At the ML-r2SCAN+U level, Ba4Sr6V5As10O45 [P-1, #2] shows a Pugh's ratio B/G of 1.9.

According to ML-r2SCAN+rVV10, GeTe [P3m1] (at 300 K) has a lattice thermal conductivity of 5 W/mK.

At the ML-DFT-r2SCAN level, Co4RuAl5 [P4/mmm] shows a density of states at the Fermi energy including spin-orbit interaction of 0.26 per eV per atom.

According to ML-DFT-r2SCAN, Y2Sc2Sn2O [I4/mmm, #139] has a lowest volume plasmon energy Ep of 14 eV.